Estimated by a model fitted to DFT

WB(001) [I4_1/amd] grown on PrOI(001) [P4/nmm] was studied in ML-predicted r2SCAN+rVV10 (remark: this method failed a lab check: work of separation), where its work per unit area to separate the interface into two free surfaces equals 0.27 J/m².